# Predictions of a model fitted to DFT (not simulated directly)

ML-r²SCAN+rVV10 run on amorphous S35Sb65 (remark: a learned potential made the glass) finished: formation energy = -0.06 eV/atom
ML-r²SCAN+rVV10 run on Si22Al18.7O33.8N25.5 glass (remark: a learned potential made the glass) finished: formation energy = -2.19 eV/atom
ML-r²SCAN+rVV10 run on La36.4Bi3.6O60 glass (remark: a learned potential made the glass) finished: formation energy = -3.43 eV/atom
ML-r²SCAN+rVV10 run on Si17.4W7.5P5.1O70 glass (remark: a learned potential made the glass) finished: formation energy = -2.58 eV/atom
ML-r²SCAN+rVV10 run on amorphous Sn54Zr46 oxide (remark: a learned potential made the glass) finished: formation energy = -2.61 eV/atom
ML-r2SCAN run on lanthanum-germanium-boron glass (73 at.% La, 2 at.% Ge and 25 at.% B) (remark: a learned potential made the glass) finished: formation energy = -0.09 eV/atom
ML-r²SCAN+rVV10 run on amorphous Ge26In11Se63 (remark: a learned potential made the glass) finished: formation energy = -0.29 eV/atom
ML-r2SCAN run on amorphous Fe59Al22Y11Si8 (remark: a learned potential made the glass) finished: formation energy = -0.10 eV/atom